| Formula | Symmetry | Functional | Formation energy per atom [eV/atom] |
|---|---|---|---|
| Hf2PtIn | P4/nmm | ML-DFT (r2SCAN) | -0.62 |